Predictions of a model fitted to DFT (not calculations)

## Ni3Y on amorphous SiO2
ML-r²SCAN results
remark: a learned potential made the glass; this method failed a lab check
Φm,eff: 3.59 eV

## Zr3Ir on amorphous Al2O3 with 2 O/nm² between them
ML-r²SCAN results
remark: a learned potential made the glass; this method failed a lab check
Φm,eff: 3.64 eV

## Sc3Y/SiO2
ML-r²SCAN results
remark: a learned potential made the glass; this method failed a lab check
Φm,eff: 3.27 eV

## Sc3Ti/ZrO2
ML-r²SCAN results
remark: a learned potential made the glass; this method failed a lab check
Φm,eff: 3.60 eV

## TiTa/HfO2
ML-r²SCAN results
remark: a learned potential made the glass; this method failed a lab check
Φm,eff: 3.63 eV

## largely disordered V3Zn/Al2O3, with 4.5 O/nm² at the interface
ML-r²SCAN results
remark: a learned potential made the glass; this method failed a lab check
Φm,eff: 4.00 eV

## crystalline Mo3WN4/Al2O3, with 7 O/nm² at the interface
ML-r²SCAN results
remark: a learned potential made the glass; this method failed a lab check
Φm,eff: 5.78 eV

## W3Ti/HfO2
ML-r²SCAN results
remark: a learned potential made the glass; this method failed a lab check
Φm,eff: 3.74 eV

## Ni3W/HfO2
ML-r²SCAN results
remark: a learned potential made the glass; this method failed a lab check
Φm,eff: 4.22 eV

## largely disordered Al3Ir/Al2O3
ML-r²SCAN results
remark: a learned potential made the glass; this method failed a lab check
Φm,eff: 3.63 eV

## Cr3Zr on amorphous SiO2
ML-r²SCAN results
remark: a learned potential made the glass; this method failed a lab check
Φm,eff: 3.73 eV

## Re3Bi on amorphous HfO2 with 7 O/nm² between them
ML-r²SCAN results
remark: a learned potential made the glass; this method failed a lab check
Φm,eff: 4.92 eV